Values estimated by a neural network for materials that may not exist.

[an ML model of the study of a defect (r2SCAN, against HSE06's band edges)] Cu2O4Ru (space group P4_1, no. 76), point defect Na_i (remark: further charges may be stable): energy of formation of the defect with the Fermi energy at the gap centre, in the growth limit that favours it = 2.6 eV
[ML-DFT-r2SCAN] Al12Fe2Hf2Mo3Ti2 (space group C222, no. 21): compression modulus = 141 GPa
[ML-r2SCAN+rVV10] Cl2H17N3Ni6O5Pt (space group P-1, no. 2): effective mass of electrons = 9 m_e
[ML-DFT-r2SCAN] crystalline Nb3W/a-HfSiO4 interface (remark: a learned potential made the glass): unrelaxed interfacial separation energy per unit area = 2.2 J/m²
[ML-r2SCAN with HSE06 band edges] Mg2Si2AsP3 (space group C2), Si on Mg's site (remark: further charges may be stable): donor level (+/0) above Ev = 1.6 eV
[ML-r2SCAN with HSE06's shift] a-(HfO2)0.776(SiO2)0.131(La2O3)0.06(Al2O3)0.033 (remark: a learned potential made the glass; this method failed a lab check): predicted Tauc optical gap = 5.7 eV
[ML-DFT-r2SCAN] SiGe(001)–Nb4N5 interface: interface energy per unit area = 1.6 J/m²
[ML-r2SCAN+rVV10] AsAu3Sr2 (space group Fmmm, no. 69), (131) face: E_vac − EF = 3.4 eV
[ML-r2SCAN with HSE06 band edges] CuIn2PS2 (space group I-4m2, no. 119), point defect Mg_Cu (remark: further charges may be stable): donor level (+/0) above Ev = 0.9 eV
[ML-DFT-r2SCAN] Ga2Pt5Sr (space group Immm, no. 71): modulus of elasticity in shear = 56 GPa
[ML-DFT-r2SCAN] MgO2Sr (space group P3_121, no. 152), (10-12) face: VBM depth below vacuum = 3.6 eV
[ML-r2SCAN with HSE06's shift] a-(SiO2)0.675(Ta2O5)0.179(Na2O)0.146 (remark: a learned potential made the glass; this method failed a lab check): predicted Tauc optical gap = 5.2 eV
[ML-r2SCAN with HSE06's shift] amorphous Si92Zr8 oxynitride with 28% N (remark: a learned potential made the glass; this method failed a lab check): predicted Tauc optical gap = 4.4 eV
[ML-r2SCAN+rVV10 with HSE06 band edges] InF3(01-12) grown on K2PtCl6(100): valence band offset (film relative to the substrate) = -4.2 eV
[ML-DFT-HSE06] B2CsO6Ta (space group Pmn2_1, no. 31), point defect Sn_Ta (remark: further charges may be stable): donor level (+/0) above Ev = 0.9 eV
[ML-DFT-r2SCAN] Ag4Sb (space group I4/m): modulus of elasticity in shear = 19 GPa
[ML-DFT-r2SCAN] BaMn3S4 (space group R-3m, no. 166): compression modulus = 65 GPa
[ML-DFT-HSE06] SrBiSbTe6 (space group P1): electronic contribution to the dielectric constant = 17
[an ML model of the study of adsorption in HSE06+D4 (starting from r2SCAN+rVV10's structures)] GeMnTe (space group Pbca, no. 61), (010) face: adsorption energy E_ads of CO calculated using HSE06 with the D4 dispersion correction = -0.7 eV
[ML-DFT-r2SCAN] Ta3Sn/a-ZrO2 interface (remark: a learned potential made the glass; this method failed a lab check): eWF = 4.1 eV
[ML-DFT-r2SCAN] InAlAs2(110)–HfC interface: interface energy per unit area = 0.9 J/m²
[ML-DFT-r2SCAN] bcc tungsten, dilute-limit Se incorporation: E_sol relative to the pure solute element = 3.0 eV
[ML-r2SCAN+rVV10] amorphous TiO2-TeO2-Nb2O5 (molar ratio 77.9:19.5:2.6) (remark: a learned potential made the glass): mass density = 4.3 g/cm³
[ML-DFT-r2SCAN] CrPt/a-HfO2 interface, with 2 interfacial O atoms per nm² (remark: a learned potential made the glass): unrelaxed interfacial separation energy per unit area = 2.9 J/m²
[ML-r2SCAN+rVV10] TiSi(001) grown on IrSi(101), fit 2 (remark: this method failed a lab check): ideal work of separation = 3.3 J/m²
[ML-DFT-r2SCAN] BaMo4Na3O12 (space group Im-3, no. 204): E_form = -2.3 eV per atom
[ML-r2SCAN+rVV10] I4InK2Na (space group P2/m, no. 10): predicted energy band gap = 3.0 eV
[ML-r2SCAN+rVV10 with HSE06 band edges] CuZn(110)/rutile-structured TiO2(100) stack: n-SBH = 0.3 eV
[ML-DFT-r2SCAN] B10La2Mn (space group Pbam, no. 55): modulus of elasticity in shear = 161 GPa
[ML-r2SCAN+rVV10] CdH8Mo4N6S4 (space group P-1, no. 2) (remark: without LO-TO splitting): highest optical phonon frequency at Γ = 3419 1/cm
[ML-r2SCAN+rVV10] YMgAlSe4 (space group Imma): E_form = -1.5 eV per atom
[ML-r2SCAN+U] ordered Na1.5Li0.5TcO3 (space group C2/m, no. 12), sodium–lithium anti-site defect pair, charge: 0: total energy change on exchanging the positions of two nearby atoms = 0.3 eV